However they are worded, all statements below give machine-learned estimates of the named method's results, not calculations or measurements. Some random noise has been added.

Next is In (101) deposited over 0.62 ML of B on ZrO2 (111) (baddeleyite type) (remark: this method failed a lab check: a work of adhesion's change between two substrates), where ML-predicted r2SCAN+rVV10 puts the relaxed film-substrate work of separation at about 0.8 J/m^2.
Q: What is the ML-predicted r2SCAN+rVV10 impurity-modified work of separation for Al (111) bonded to rhombohedral trifluoride-type AlF3 (01-12) with 12.5 atoms/nm² of B in between (remark: this method failed a lab check: a work of adhesion's change between two substrates)? A: 0.7 J/m^2.
For reference, the ML-predicted r2SCAN+rVV10 relaxed work of separation (impurity left on the energetically preferred surface) for a film of Al3Sc (111) on TaN (001) (rock salt type) with H impurities at 7.6e14 cm⁻² at the interface (remark: this method has passed no lab check, and failed one on pairs that react) is about 1.8 J/m^2.
In this work, the work of separation for the Co (0001)/In2O3 (11-20) (corundum type) interface with 0.43 ML of S (remark: this method failed a lab check: a work of adhesion's change between two substrates) at the ML-predicted r2SCAN+rVV10 level is 0.7 J/m^2.
The ML-predicted r2SCAN+rVV10 data give the work of separation after relaxation for FeSi-type CoSi (001) coated with NiAl (110), with H at an areal density of 6.1 nm^-2 at the boundary (remark: this method has passed no lab check, and failed one on pairs that react) as 2.45 J/m^2.
At the ML-predicted r²SCAN level, the interfacial work of separation (both surfaces relaxed, impurity retained by the one that binds it more strongly) for an interface holding 4.1e14 atoms/cm² of B between CuZn (110) and Zr-terminated 211 MAX-type Zr2SnC (0001) (remark: not checked against measurements) is 3.7 J/m^2.
The entry for the In (101)/rock salt-type SrO (001) stack with H at 13.5 atoms per nm² between the layers (remark: this method failed a lab check: a work of adhesion's change between two substrates) records the ML-predicted r2SCAN+rVV10 work of separation (relaxed, with the impurity staying on whichever surface gives the lower energy) as about 0.49 J/m^2.
